Estimates for ideal, clean interfaces

crystal & functional & remark & work of separation [J/m²] \\
\hline
NbAs2 (20-1) (C2/m)/Cs2P3 (001) (Fmmm) junction & ML-predicted r2SCAN+rVV10 & this method failed a lab check: work of separation & 0.5 \\
V3S (101) (I-42m)/AuSn (10-10) (P63/mmc) junction & ML-predicted r2SCAN+rVV10 & - & 2.3 \\